Machine-learning estimates, not calculations

We ran ML-predicted r2SCAN+rVV10 on Im-3m Mo(100) on P-3m1 BaMg2As2(10-11) (remark: this method failed a lab check: work of separation) and found that its work of separation W_sep is 1.57 J/m^2.
We ran ML-predicted r2SCAN+rVV10 on Ge(111) [Fd-3m] on a Pb3O4(100) [Pbam] substrate and found that its work of separation W_sep is 1.53 J/m^2.
When WSe2(0001) [P6_3/mmc] on a BaCu2O2(001) [I4_1/amd] substrate is calculated with ML-predicted r2SCAN+rVV10, the work of separation W_sep is 0.55 J/m^2.
We ran ML-predicted r2SCAN+rVV10 on YbPd(111) [Pm-3m] on a Ge(111) [Fd-3m] substrate (remark: this method failed a lab check: work of separation) and found that its work of separation W_sep is 2.47 J/m^2.
When I4/mmm NbGa3(101) on P2/c ZnWO4(111) is calculated with ML-predicted r2SCAN+rVV10 (remark: this method failed a lab check: work of separation), the work of separation W_sep is 1.09 J/m^2.
When ThRh3(100) [Pm-3m] on a PtTe2(0001) [P-3m1] substrate is calculated with ML-predicted r2SCAN+rVV10, the work of separation W_sep is 2.5 J/m^2.
We ran ML-predicted r2SCAN+rVV10 on ErMg(100) [Pm-3m] on a Ni3Sn4(001) [C2/m] substrate and found that its work of separation W_sep is 2.78 J/m^2.
We ran ML-predicted r2SCAN+rVV10 on Co2MnSi(110) [Fm-3m] on a LiZn(100) [Fd-3m] substrate and found that its work of separation W_sep is 2.36 J/m^2.
We ran ML-predicted r2SCAN+rVV10 on Ni(001) on top of MnP-structured NiGe(011) (remark: this method has passed no lab check, and failed one on pairs that react) and found that its work of separation W_sep is 3.31 J/m^2.
We ran ML-predicted r2SCAN+rVV10 on LaMg2(111) [Fd-3m] on an AlN(0001)A [P6_3mc] substrate (remark: this method failed a lab check: work of separation) and found that its work of separation W_sep is 3.63 J/m^2.
When Ce(001) on top of C40-structured NbSi2(0001) is calculated with ML-predicted r2SCAN+rVV10 (remark: this method has passed no lab check, and failed one on pairs that react), the work of separation W_sep is 2.96 J/m^2.
We ran ML-predicted r2SCAN+rVV10 on Nb2AlC(0001) [P6_3/mmc] on a NiSb2(010) [Pnnm] substrate and found that its work of separation W_sep is 2.99 J/m^2.
We ran ML-predicted r2SCAN+rVV10 on Ga(100) [Cmce] on a LiZn(111) [Fd-3m] substrate and found that its work of separation W_sep is 1.81 J/m^2.
We ran ML-predicted r2SCAN+rVV10 on HoHg(110) [Pm-3m] on an Os(0001) [P6_3/mmc] substrate and found that its work of separation W_sep is 3.42 J/m^2.
We ran ML-predicted r2SCAN+rVV10 on Cu(110) [Fm-3m] on a MoP(10-11) [P-6m2] substrate and found that its work of separation W_sep is 3.31 J/m^2.
When GdNbO4(010) [C2/c] on a PbTi3O7(100) [P2_1/m] substrate is calculated with ML-predicted r2SCAN+rVV10, the work of separation W_sep is 0.41 J/m^2.